crystal & space group & case & theory & remark & result \\
\hline
K(110) coating on tugarinovite-type MoO$_2$(010) & - & - & ML-r²SCAN+rVV10 & this method failed a lab check & work of separation (WoS) 1.22 J/m² \\
Fr$_2$TeO$_3$ & P321 & - & ML-HSE06 & without LO-TO splitting & highest phonon wavenumber at q = 0 (without LO–TO splitting) 775 1/cm \\
AgCuCdSiSe$_4$ & I$\bar{4}$ & Pm-for-Cd substitution (PmCd) & ML-r²SCAN with HSE06 band edges & further charges may be stable; 4f levels left out & (0/1+) thermodynamic transition level above the valence band edge 1.36 eV \\
Ba$_3$W$_2$O$_9$ & R$\bar{3}$c & K-for-Ba substitution (KBa) & ML-HSE06 & further charges may be stable & (0/1+) thermodynamic transition level above the valence band edge 0.67 eV \\
FeTi gate on a-ZrO$_2$ & - & - & ML-r²SCAN & a learned potential made the glass; this method failed a lab check & effective metal work function 3.78 eV \\
AgMnCr$_4$Te$_8$ & Cm & - & ML-r²SCAN & without LO-TO splitting & highest phonon wavenumber at q = 0 (without LO–TO splitting) 231 1/cm \\
fcc Cu & - & dilute Ba impurity & ML-r²SCAN & - & solution enthalpy referenced to the pure solute element 4.31 eV \\
Mg$_2$InTaN$_4$ & I$\bar{4}$2m & - & ML-r²SCAN & - & valence-band hole effective mass 1.63 m_0 \\